Machine-learning estimates, not calculations

Compound, Space group, Case, Functional, Remark, Result
monoclinic Ga2O3, -, S_O-Mn_i complex, estimated HSE06, shallow levels aren't counted, +2/+1 charge-state transition energy above the VBM 2.55 eV
SiC, P63mc, "Si-site Bi with an adjacent Si vacancy in the -1 charge state, 4H", estimated HSE06, -, activation energy for migration 4.45 eV
wurtzite AlN, -, nearest-neighbour configuration of substitutional Ga on the Al site and the C_i defect, ML-predicted HSE06, -, binding energy for all-neutral constituents 0.1 eV
CdTe, F-43m, "mobile interstitial N in the -1 charge state, zinc-blende", ML-r2SCAN, -, migration barrier 0.98 eV
rutile (TiO2), -, B on Ti's site next to interstitial N, estimated HSE06, -, stabilization energy of the pair in B_Ti(0) + N_i(+4) → B_Ti–N_i(+4) 1.96 eV
bixbyite In2O3, -, Zr on In's site next to interstitial Fe, estimated HSE06, shallow levels aren't counted, +2/+1 charge-state transition energy above the VBM 2.14 eV
silicon, -, nearest-neighbour configuration of a single S atom replacing Si and the Fe_i defect, ML-HSE06, shallow levels aren't counted, transition level above valence band (+1/0) 0.68 eV
rhombohedral LaAlO3, -, substitutional Zn on the Al sublattice beside Be at a La site, surrogate HSE06, shallow levels aren't counted, (0/-2) level measured from the valence band maximum 1 eV
diamond, -, Ge on C's site next to interstitial K, surrogate HSE06, shallow levels aren't counted, ε(+1/-1) above the valence band maximum 5.26 eV
α-quartz SiO2, -, interstitial H next to interstitial K, estimated HSE06, -, binding energy (positive if they attract) (between neutral defects) 4.64 eV
monoclinic HfO2, P21/c, complex of Na at a Hf site and an O atom at an interstitial site, ML-predicted HSE06, -, binding energy associated with Na_Hf(-1) + O_i(+2) → Na_Hf–O_i(+1) 1.95 eV
bixbyite Y2O3, -, Mo_Y-N_i complex, ML-predicted HSE06, -, "binding energy, neutral complex from neutral partners 2.64 eV"